Estimated by a model fitted to DFT

| Compound | Theory | Remark | Work of separation [J/m^2] |
|---|---|---|---|
| LuPd(110) on top of monoclinic molybdenum dioxide (10-1) | ML-r2SCAN+rVV10 | - | 2.8 |
| SrGa4(112) on top of silver subfluoride (10-10) | ML-r2SCAN+rVV10 | - | 1.67 |
| MgPd(110) on top of LaRu2(110) | ML-r2SCAN+rVV10 | - | 2.61 |
| titanium(10-10) on top of molybdenum diselenide (0001) | ML-r2SCAN+rVV10 | this method failed a lab check: work of separation | 1.77 |
| calcium(100) on top of TiRu(110) | ML-r2SCAN+rVV10 | - | 2.16 |
| I4/mmm Pa(101) on Pm-3m ErMg(100) | ML-r2SCAN+rVV10 | - | 2.54 |
| SrSn(010) on top of tin(101) | ML-r2SCAN+rVV10 | - | 0.96 |
| beryllium(0001) on top of cesium lead fluoride (100) | ML-r2SCAN+rVV10 | this method failed a lab check: work of separation | 0.43 |
| YPd3(100) on top of B13C2(01-15) | ML-r2SCAN+rVV10 | - | 3.7 |
| VNi3(101) on top of nickel disilicide (111) | ML-r2SCAN+rVV10 | - | 4.72 |
| R-3c LaCuO3(01-12) on P63mc ZnO(11-20) | ML-r2SCAN+rVV10 | this method failed a lab check: work of separation | 2.48 |
| I4/mcm Ir3Si(101) on I41/amd TbVO4(110) | ML-r2SCAN+rVV10 | this method failed a lab check: work of separation | 1.33 |